Surrogate-model predictions

- CdTe in F-43m, Nb_i carrying total charge +3, zinc-blende: surrogate r2SCAN migration barrier 1.24 eV
- BeO, interstitial P atoms [-1], wurtzite: ML-estimated HSE06 hopping barrier for long-range diffusion 1.48 eV
- tetragonal ZrO2, Na interstitial in charge state +1: estimated r2SCAN energy barrier for diffusion (excluding formation) 1.95 eV
- ZnSe in F-43m, La migration by the vacancy mechanism, zinc-blende, on Zn's site, paired with a vacancy of Zn, charge -1: ML-estimated r2SCAN migration energy 1.82 eV